At the ML-r2SCAN+rVV10 level, amorphous Zr86Si14 oxide (remark: a learned potential made the glass) shows a formation energy of -3.56 eV/atom.
At the ML-r2SCAN level, melt-quenched amorphous Mo₀.₅₆Si₀.₄₄ (remark: a learned potential made the glass) shows a formation energy of -0.09 eV/atom.
According to ML-r2SCAN, a-Fe₀.₅Mo₀.₄₂B₀.₀₈ (remark: a learned potential made the glass) has a formation energy of 0.23 eV/atom.
According to ML-r2SCAN+rVV10, melt-quenched amorphous Nb₀.₅₃Si₀.₃₈Ga₀.₀₉O₂.₂₂ (remark: a learned potential made the glass) has a formation energy of -2.81 eV/atom.
At the ML-r2SCAN+rVV10 level, melt-quenched amorphous In₀.₁₃As₀.₂Se₀.₆₇ (remark: a learned potential made the glass) shows a formation energy of -0.18 eV/atom.
At the ML-r2SCAN level, a-Sc₀.₈₇Hf₀.₁₃ (remark: a learned potential made the glass) shows a formation energy of 0.13 eV/atom.
According to ML-r2SCAN+rVV10, melt-quenched amorphous Sn₀.₅₇Zr₀.₂₈Te₀.₁₅ (remark: a learned potential made the glass) has a formation energy of -0.20 eV/atom.
At the ML-r2SCAN+rVV10 level, amorphous Al49Mo43Mg8 oxynitride with 48% N (remark: a learned potential made the glass) shows a formation energy of -1.94 eV/atom.
At the ML-r2SCAN+rVV10 level, melt-quenched amorphous Ta₀.₉₃Nb₀.₀₇O₂.₅ (remark: a learned potential made the glass) shows a formation energy of -3.02 eV/atom.
According to ML-r2SCAN+rVV10, melt-quenched amorphous SiAlOxNy (Si:Al = 54:46, O:N = 45:55) (remark: a learned potential made the glass) has a formation energy of -1.97 eV/atom.
According to ML-r2SCAN+rVV10, melt-quenched amorphous Ge₀.₁₉Si₀.₁₂Se₀.₆₉ (remark: a learned potential made the glass) has a formation energy of -0.25 eV/atom.
According to ML-r2SCAN+rVV10, melt-quenched amorphous Ge₀.₂Si₀.₀₆Te₀.₂₉Se₀.₄₅ (remark: a learned potential made the glass) has a formation energy of -0.13 eV/atom.
At the ML-r2SCAN+rVV10 level, amorphous Ge51Sb16Ga12S21 (remark: a learned potential made the glass) shows a formation energy of -0.05 eV/atom.
At the ML-r2SCAN+rVV10 level, amorphous Fe62Hf38 oxide (remark: a learned potential made the glass) shows a formation energy of -2.82 eV/atom.
According to ML-r2SCAN+rVV10, melt-quenched amorphous Ag₀.₃₆Ta₀.₂Sb₀.₁₈Te₀.₂₆ (remark: a learned potential made the glass) has a formation energy of 0.05 eV/atom.
At the ML-r2SCAN+rVV10 level, amorphous In46Ga23P16Zn15 oxide (remark: a learned potential made the glass) shows a formation energy of -1.99 eV/atom.
At the ML-r2SCAN+rVV10 level, melt-quenched amorphous Ge₀.₅₁As₀.₃Se₀.₁₉ (remark: a learned potential made the glass) shows a formation energy of 0.04 eV/atom.
According to ML-r2SCAN+rVV10, melt-quenched amorphous Si₀.₆₅As₀.₃₅ (remark: a learned potential made the glass) has a formation energy of 0.07 eV/atom.
At the ML-r2SCAN+rVV10 level, melt-quenched amorphous AlLaOxNy (Al:La = 51:49, O:N = 85:15) (remark: a learned potential made the glass) shows a formation energy of -3.16 eV/atom.
At the ML-r2SCAN+rVV10 level, melt-quenched amorphous TeHfZnOxNy (Te:Hf:Zn = 56:24:20, O:N = 50:50) (remark: a learned potential made the glass) shows a formation energy of -1.19 eV/atom.
At the ML-r2SCAN+rVV10 level, amorphous Sn7Se83S10 (remark: a learned potential made the glass) shows a formation energy of 0.03 eV/atom.
At the ML-r2SCAN+rVV10 level, melt-quenched amorphous Si–C–H (15 at.% Si, 53 at.% C and 32 at.% H, 2.226 g/cm3) (remark: a learned potential made the glass) shows a formation energy of 0.25 eV/atom.
According to ML-r2SCAN+rVV10, amorphous Si79Sr14Zr7 oxide (remark: a learned potential made the glass) has a formation energy of -3.07 eV/atom.
At the ML-r2SCAN+rVV10 level, melt-quenched amorphous Sn₀.₀₈Te₀.₉₂ (remark: a learned potential made the glass) shows a formation energy of 0.09 eV/atom.
According to ML-r2SCAN+rVV10, melt-quenched amorphous Sc₀.₅₅Hf₀.₂₅La₀.₂O₁.₆₂₅ (remark: a learned potential made the glass) has a formation energy of -3.77 eV/atom.
At the ML-r2SCAN+rVV10 level, melt-quenched amorphous Al₀.₄₇Si₀.₃₃P₀.₁₂B₀.₀₈O₁.₇₈₅ (remark: a learned potential made the glass) shows a formation energy of -2.94 eV/atom.
According to ML-r2SCAN+rVV10, melt-quenched amorphous In₀.₄₃Al₀.₃₁Ga₀.₂₆O₁.₅ (remark: a learned potential made the glass) has a formation energy of -2.27 eV/atom.
At the ML-r2SCAN+rVV10 level, melt-quenched amorphous C₀.₆B₀.₄ (1.719 g/cm3) (remark: a learned potential made the glass) shows a formation energy of 0.48 eV/atom.
According to ML-r2SCAN+rVV10, melt-quenched amorphous TiYSiOxNy (Ti:Y:Si = 48:39:13, O:N = 50:50) (remark: a learned potential made the glass) has a formation energy of -2.56 eV/atom.
According to ML-r2SCAN+rVV10, melt-quenched amorphous B₀.₂₈N₀.₁₆O₀.₅₆ (2.304 g/cm3) (remark: a learned potential made the glass) has a formation energy of -1.76 eV/atom.
According to ML-r2SCAN+rVV10, melt-quenched amorphous Sn₀.₅₉Mg₀.₃₆Zr₀.₀₅O₁.₆₄ (remark: a learned potential made the glass) has a formation energy of -2.20 eV/atom.
According to ML-r2SCAN+rVV10, melt-quenched amorphous Co₀.₄₇N₀.₃₉H₀.₁₄ (2.571 g/cm3) (remark: a learned potential made the glass) has a formation energy of 0.17 eV/atom.